# Values estimated by a neural network (not calculations)

Al (111) (Fm-3m) on top of Ag2O3 (010) (Fdd2) | ML-r²SCAN+rVV10 (remark: this method failed a lab check) | work of separation 6.96 J/m²